Machine-learning estimates, not calculations

| crystal | functional | remark | W_sep [J m-2] |
|---|---|---|---|
| P4/nmm ZrSiS(001) on Fm-3m YP(100) | ML-estimated r2SCAN+rVV10 | - | 0.58 |
| Pm-3m YAg(110)/P4/mbm Mo3B2(110) | ML-estimated r2SCAN+rVV10 | - | 3.87 |
| I4/mmm Pt2Si(100)/I4_1md NbP(001) | ML-estimated r2SCAN+rVV10 | - | 3.87 |
| P4/nmm ZrSiSe(001) on Pm-3n V3Sn(111) | ML-estimated r2SCAN+rVV10 | - | 1.53 |
| Fm-3m Ag(100)/R3m CsGeI3(11-20) | ML-estimated r2SCAN+rVV10 | this method failed a lab check: work of separation | 0.45 |
| Cmcm CaAg(001)/Fd-3m CoAl2O4(100) | ML-estimated r2SCAN+rVV10 | this method failed a lab check: work of separation | 2.26 |
| Fm-3m HfB12(111)/Fd-3m LuIr2(111) | ML-estimated r2SCAN+rVV10 | - | 6.03 |
| Fm-3m ThP(100)/R-3m Ge4As2Te7(0001) | ML-estimated r2SCAN+rVV10 | this method failed a lab check: work of separation | 0.9 |
| Fm-3m Ca(100)/Immm K2PtS2(001) | ML-estimated r2SCAN+rVV10 | this method failed a lab check: work of separation | 0.54 |
| Fm-3m LaMg3(100)/Fm-3m ScSb(100) | ML-estimated r2SCAN+rVV10 | - | 1.34 |
| Fm-3m ScSb(100)/P6_3/mmc Ti(0001) | ML-estimated r2SCAN+rVV10 | - | 2.62 |
| Fm-3m Fe3Si(110) on Fd-3m Lu2Ti2O7(110) | ML-estimated r2SCAN+rVV10 | this method failed a lab check: work of separation | 1.32 |
| Pm-3m LiTl(110) on Fm-3m Ar(111) | ML-estimated r2SCAN+rVV10 | this method failed a lab check: work of separation | 0.13 |
| Cmcm HfSi2(010)/Im-3m Li(111) | ML-estimated r2SCAN+rVV10 | - | 2.41 |
| P6_3/mmc Hf(10-10)/Pna2_1 ZnCl2(100) | ML-estimated r2SCAN+rVV10 | this method failed a lab check: work of separation | 2.05 |
| P6422 TaSi2(10-10) on P42/mnm IrO2(110) | ML-estimated r2SCAN+rVV10 | - | 3.87 |